Output of a DFT surrogate for known or invented materials (not calculations).

[ML-r²SCAN] Ba₃Al₄O₉ (No. 2) (remark: without LO-TO splitting): ω_max(Γ) = 869 cm-1
[ML-HSE] GaFe₃Mo₂O₁₂ (No. 3): electronic part of the relative permittivity (εel) = 5.7
[ML-r²SCAN] Bi₅Cu₄S₁₀ (No. 12), neutral S vacancy defect (VS), at the S-rich extreme: formation energy = 0.8 eV
[ML-r²SCAN] Ba₃Sr₂TaGa₁₀Ir₆ (No. 22): shear modulus G = 37 GPa
[ML-r2SCAN+rVV10] amorphous B₂O₃–Al₂O₃–SiO₂ (72.6 mol% B₂O₃, 16 mol% Al₂O₃, 11.3 mol% SiO₂) (remark: a learned potential made the glass): density = 2.0 g/cm3
[ML-r2SCAN on a learned potential's paths] LaYO₃ (No. 62), v_La migration, ion charge: 3, path: the easiest: diffusion barrier = 3.1 eV
[ML-r2SCAN+rVV10] amorphous Si₀.₇₄Mg₀.₁₈Sr₀.₀₈O₁.₄N₀.₂₃ (remark: a learned potential made the glass): Young's modulus (Y) = 90 GPa
[ML-r2SCAN+rVV10] WS₂ monolayer on a NiSi₂(110) electrode: work of separation without relaxation = 0.4 J/m²
[ML-r2SCAN with HSE06's shift] amorphous Si₈Te₉₂ (at.%) (remark: a learned potential made the glass; this method failed a lab check): estimated optical band gap (Tauc) = 0.6 eV
[ML-r2SCAN and PBEsol+U] Zn₂GaCr₃Se₈ (No. 166): εs = 15
[ML-r2SCAN+rVV10] F-43m ZnTe(111)A on Cmcm Ta3N5(110) (remark: this method failed a lab check): ideal work of separation (W_sep) = 0.7 J/m²
[ML-r2SCAN+rVV10] Pd₂RuCS₂ (No. 160): ΔHf = -0.2 eV atom⁻¹
[ML-r²SCAN] Sr₅Bi₄ (No. 64): estimated Eg = 0.0 eV
[ML-r2SCAN with HSE06's shift] amorphous In₁₃Te₂₀Se₆₇ (at.%) (remark: a learned potential made the glass; this method failed a lab check): estimated optical band gap (Tauc) = 0.9 eV
[ML-r2SCAN+rVV10] SrCa2Cd3Se4S2 (P-4m2): shear modulus G = 18 GPa
[ML-r²SCAN] Ba2RhGa3 (P63/mmc): estimated Eg = 0.0 eV
[ML-r2SCAN+rVV10] BaYbAg2Bi2 (P-3m1): shear modulus G = 26 GPa
[ML-r²SCAN] Mg₃Zr₄Sc₃Ge₆ (No. 166), neutral Sc vacancy defect (VSc), at the Sc-rich extreme: formation energy = 1.9 eV
[ML-r2SCAN+rVV10 with HSE06 band edges] monoclinic CuNbO₃(110) grown on orthorhombic SrN₆(001): VBM of CuNbO₃ relative to SrN₆ = 1.2 eV
[ML-r2SCAN+rVV10] C₁₃H₁₃ClN₄O₆ (No. 2): shear modulus G = 6 GPa
[ML-HSE06 + SOC] AlAs₁₋ₓSbₓ (x = 0.9375)/InₓAl₁₋ₓAs (x = 0.5), strained to In₀.₀₆₂₅Al₀.₉₃₇₅Sb (001) (remark: this method failed a lab check): VBM of AlAs₀.₀₆₂₅Sb₀.₉₃₇₅ relative to In₀.₅Al₀.₅As = 0.2 eV
[ML-r²SCAN] ScInO₃(120) (No. 62): E_vac − E_VBM = 6.4 eV
[ML-r2SCAN+rVV10 with HSE06 band edges] BiOBr monolayer on an AuIn₂(111) electrode (remark: this method failed a lab check): Schottky barrier height for electrons = -0.4 eV
[ML-RPBE] SrIr₂SiAs(101) (No. 123): RPBE ΔE_ads(*O) = -0.2 eV
[ML-RPBE] Ti5NbCu4 (C2/m), (11-2) surface: RPBE ΔE_ads(*H) = -0.9 eV
[ML-r²SCAN] Y₄Pd₂Rh₅(20-3) (No. 10): E_vac − EF = 3.7 eV
[ML-HSE] Sr₂MgSnS₅ (No. 36): estimated Eg = 1.6 eV
[ML-r²SCAN] amorphous Ta₀.₅₁Si₀.₄₄Y₀.₀₅O₂.₀₄N₀.₁₃ (remark: a learned potential made the glass): formation energy per atom (ΔEf) = -2.8 eV atom⁻¹
[ML-r2SCAN+rVV10 with HSE06 band edges] Rh(001)/Y₂O₃(110) interface: Schottky barrier height for electrons = 2.6 eV
[ML-r²SCAN] Na₂Te₄MoWO₁₅ (No. 4): electron effective mass m* = 4 mₑ
[ML-GGA-PBEsol] LaTlAs₁₂Ru₃ (No. 204): ΔHf = -0.4 eV atom⁻¹
[ML-r²SCAN] SrIrZnGa₂(201) (No. 123): E_vac − EF = 3.5 eV